Properties predicted by machine learning for possibly hypothetical materials (not calculations):

[ML-r²SCAN+rVV10] amorphous Sc–Ge–Te–Se (27 at.% Sc, 11 at.% Ge, 16 at.% Te and 46 at.% Se) (remark: a learned potential made the glass): Young modulus = 34.7 GPa
[ML-r²SCAN+rVV10] amorphous ZrHfAlOx (Zr:Hf:Al = 82:11:7) (remark: a learned potential made the glass): Young modulus = 142 GPa
[ML-r2SCAN] amorphous Ni–Ti–Al–B (67 at.% Ni, 15 at.% Ti, 11 at.% Al and 7 at.% B) (remark: a learned potential made the glass; the modulus is about 15% above a fully relaxed glass's): Young modulus = 130 GPa
[ML-r²SCAN+rVV10] amorphous hafnium silicon oxide (Si/(Hf+Si) = 0.43) (remark: a learned potential made the glass): Young modulus = 101 GPa
[ML-r²SCAN+rVV10] amorphous Ge54S36Te10 (remark: a learned potential made the glass): Young modulus = 37.8 GPa
[ML-r²SCAN+rVV10] amorphous Ge0.58Al0.18In0.13Ga0.11Ox (remark: a learned potential made the glass): Young modulus = 82 GPa
[ML-r2SCAN] amorphous Co–Mo–P (64 at.% Co, 6 at.% Mo and 30 at.% P) (remark: a learned potential made the glass; the modulus is about 15% above a fully relaxed glass's): Young modulus = 178 GPa
[ML-r²SCAN+rVV10] amorphous hafnium tellurium zirconium oxide (Te/(Hf+Te+Zr) = 0.34, Zr/(Hf+Te+Zr) = 0.28) (remark: a learned potential made the glass): Young modulus = 89 GPa